# Predictions of a model fitted to DFT for possibly hypothetical materials

[ML-r2SCAN] monoclinic Ba₂TlPuO₆ (space group C2/m, monoclinic): energy separation to the next conduction band of the same spin = 0.04 eV
[ML-r2SCAN] rhombohedral LaCo(SO₄)₃ (space group R3c, rhombohedral): formation enthalpy with spin-orbit coupling = -1.79 eV per atom